compound, symmetry, system, functional, remark, result
Ga2TeS2, Cc, "vanadium replacing gallium, in the growth limit that most favours this defect", ML-r2SCAN+rVV10 with HSE06 band edges, further charges may be stable, defect formation energy of the 0 charge state for EF at the valence band edge 1.0 eV
Ca2Al2O5, P-3m1, -, ML-DFT-r2SCAN, -, transverse sound velocity 4.4 km s⁻¹
Cu5Ir6Sb, P2/m, -, ML-DFT-r2SCAN, -, "abs. cross section per particle volume (small sphere in water, 700–1350 nm) 3.6 μm²/μm³"
CsPt2S3, R-3m, calculated at 300 K, ML-DFT-r2SCAN, -, "κL,c 0.6 W/(m·K)"
BaRh2GeGa, I4mm, -, ML-DFT-r2SCAN, -, T_lum (film thickness 10 nm) 31 %
Pd2Pt4Bi, C2/m, -, ML-DFT-r2SCAN, -, mean imaginary dielectric constant ε₂ due to interband transitions at wavelengths of 800 to 2500 nm 69
LaCu2Ag5Pd5, R3m, -, ML-DFT-r2SCAN, -, density of states at the Fermi energy including spin-orbit interaction 0.28 per eV per atom
CaAuVO5, Pbca, (101) surface, ML-DFT-r2SCAN, -, offset of occupied surface levels above the VB edge 0.7 eV